Read every value below as a machine-learned estimate of what the stated method would give, not as a calculation or measurement. Some random noise has been added.

ML-predicted r2SCAN | Au(111)/TiN(001) (rock salt structure) with 2.2 atoms/nm² of Cr between film and substrate (remark: not checked against measurements) | work of separation after relaxation | 1.2 J/m²
Turning to the Pt(001)/SrF2(111) (fluorite structure) interface with B impurities at 1.3e15 cm⁻² (remark: this method failed a lab check: a work of adhesion's change between two substrates), the ML-predicted r2SCAN+rVV10 work of separation (relaxed, with the impurity staying on whichever surface gives the lower energy) amounts to 0.8 J/m².
If you need the work of separation for the TiN(001)/sinoite-type Si2N2O(110) interface after the addition of F at an areal density of 7.9 nm^-2 (remark: not checked against measurements), ML-predicted r2SCAN gives 0.9 J/m2.
We report the ML-predicted r2SCAN+rVV10 film-substrate work of separation (including relaxation, with the impurity remaining on the surface where it is more stable) for an overlayer of Sr(111) on anti-CdI2-type Ta2C(01-11) with 13.6 atoms of C per square nanometre at the buried interface (remark: this method has passed no lab check, and failed one on pairs that react) as 2.2 J/m².
The short answer is that the ML-predicted r2SCAN film-substrate work of separation (including relaxation, with the impurity remaining on the surface where it is more stable) for TiN(001) in contact with ζ-Fe2N-type V2C(110) across an interface containing an amount of S equivalent to 0.29 ML (remark: not checked against measurements) is 0.4 J/m2.
For the NiAl(110)/rhombohedral perovskite-type LaAlO3(10-10) stack with 9.3e14 atoms/cm² of C between the layers (remark: this method failed a lab check: a work of adhesion's change between two substrates), the ML-predicted r2SCAN+rVV10 relaxed separation energy per unit area is about 0.9 J/m².
What does ML-predicted r2SCAN give for the relaxed work of separation of Rh(111) on delafossite-type PtCoO2(11-20) with 1.2e15 H atoms per square centimetre trapped beneath the film (remark: not checked against measurements)? about 1.5 J/m².
In ML-predicted r2SCAN, the work of separation (relaxed, with the impurity staying on whichever surface gives the lower energy) associated with the CuAu(101)/FeB-type TiSi(210) boundary decorated with 1/3 ML of F (remark: not checked against measurements) is 0.6 J/m².
Note on the W(110)/fluorite-type ThO2(111) interface with O at a dose of 1.3e15 cm^-2 (remark: not checked against measurements): relaxed adhesion energy (work per area to split the interface, minimized over which surface keeps the impurity) with ML-predicted r2SCAN is 0.4 J/m2.
In the case of the Ni(111)/ZrO2(101) (tetragonal zirconia structure) stack with P at 0.56 monolayer coverage between the layers (remark: this method failed a lab check: a work of adhesion's change between two substrates), the work of separation (relaxed, with the impurity staying on whichever surface gives the lower energy) from ML-predicted r2SCAN+rVV10 is 0.7 J/m².
The ML-predicted r2SCAN result for the interfacial work of separation (both surfaces relaxed, impurity retained by the one that binds it more strongly) of the Ni(111)/BaF2(111) (fluorite structure) interface after the addition of an amount of Mn equivalent to 0.38 ML (remark: not checked against measurements) is 0.9 J/m2.
The ML-predicted r2SCAN functional places the work of separation after relaxation for the Tl(0001)/PtSi(011) (MnP structure) interface with O at 6.0 atoms per nm² (remark: not checked against measurements) at about 1.2 J/m2.
For Sn(100) in contact with β-gallia-type Al2O3(100) across an interface containing 7.2e14 atoms/cm² of C (remark: this method failed a lab check: a work of adhesion's change between two substrates), ML-predicted r2SCAN+rVV10 gives the work of separation (relaxed separated slabs minus the joined interface, per unit area, with the impurity on its preferred side) as about 0.27 J/m².
Next is the Pd(001)/ZrO2(110) (polar orthorhombic hafnia structure) boundary decorated with F at 3/4 monolayer coverage (remark: this method failed a lab check: a work of adhesion's change between two substrates), where ML-predicted r2SCAN+rVV10 puts the work of separation (relaxed separated slabs minus the joined interface, per unit area, with the impurity on its preferred side) at about 1.99 J/m².
If you need the film-substrate work of separation (including relaxation, with the impurity remaining on the surface where it is more stable) for the Pd(111)/delafossite-type PtCoO2(11-20) boundary decorated with 9.5e14 Si atoms per square centimetre (remark: not checked against measurements), ML-predicted r2SCAN gives about 2.4 J/m2.
